Wherever a method is named below, the value is a machine-learned estimate of what it would give, not a calculation or measurement. Some random noise has been added.

Note that the ML-predicted r²SCAN interfacial work of separation (both surfaces relaxed, impurity retained by the one that binds it more strongly) for the interface between W(110) and Mo-terminated Mo2B(001) containing 6.5 atoms/nm² of carbon (remark: not checked against measurements) is 4.79 J/m^2.
ML-predicted r²SCAN interface segregation energy for an interstitial tungsten atom at the interface that Si(100) forms with a-HfTiO4 (remark: an idealized interface; a learned potential made the glass): -0.18 eV.
For the best-site segregation energy (interface minus semiconductor interior) of the boron interstitial at an interface site in the YGa6/Si(100) stack (remark: an idealized interface), ML-predicted r²SCAN yields about -3.7 eV.
Based on ML-predicted r²SCAN, the work of separation after relaxation for the Sb(0001)/B-terminated HfB2(0001) interface with 4.9 nitrogen atoms per square nanometre (remark: not checked against measurements) is estimated at 0.0 J/m^2.
For one palladium atom in an interstitial position at the interface of IrSi on SiGe(110) (remark: an idealized interface), the segregation energy (energy change on moving the dopant from inside the semiconductor to its most stable interface site) expected from ML-predicted r²SCAN is about -1.15 eV.
Next is one nickel atom in an interstitial position at an interface site in the V3Si/Si(110) stack (remark: an idealized interface), where ML-predicted r²SCAN puts the interface segregation energy (referenced to the dopant inside the semiconductor, negative if the best interface site attracts it) at -1.6 eV.
Density functional theory with ML-predicted r²SCAN puts the dopant segregation energy (best interface site relative to the semiconductor interior, negative if the interface is preferred) for sodium at an interstitial site located at the Ge(100)/ScSb boundary (remark: an idealized interface) at about -1.22 eV.
The interfacial work of separation (both surfaces relaxed, impurity retained by the one that binds it more strongly) obtained with ML-predicted r²SCAN for the Bi(0001)-on-tungsten carbide-type TaN(10-10) interface carrying 1.3e15 chlorine atoms per square centimetre (remark: not checked against measurements) is 1.1 J/m^2.
Modelling VSi-terminated V3Si(001) covered first with 6.1 hydrogen atoms per square nanometre and then with Cr(110) (remark: this method has passed no lab check, and failed one on pairs that react) with ML-predicted r2SCAN+rVV10, one finds that the work of separation (relaxed separated slabs minus the joined interface, per unit area, with the impurity on its preferred side) is 4.0 J/m^2.
The ML-predicted r2SCAN+rVV10 result for the work of separation (relaxed, with the impurity staying on whichever surface gives the lower energy) of Os(0001) on B-terminated ScB2(0001) with chlorine at a dose of 1.0e15 cm^-2 between them (remark: this method has passed no lab check, and failed one on pairs that react) is 0.95 J/m^2.
[ML-predicted r2SCAN+rVV10] The interfacial work of separation for a film of W(110) on PtSi(111) with sulfur at 4.5 atoms per nm² at the interface (remark: this method has passed no lab check, and failed one on pairs that react) is about 1.4 J/m^2.
What does ML-predicted HSE06 give for the binding energy (positive if they attract) (between neutral defects) of S replacing O adjacent to Sb replacing O in magnesium oxide (#225)? about 0.0 eV.
For a film of TiN(001) on N-terminated Ta2N(-12-11) with phosphorus at an areal density of 12.7 nm^-2 at the interface (remark: not checked against measurements), the relaxed film-substrate work of separation expected from ML-predicted r²SCAN is 0.7 J/m^2.
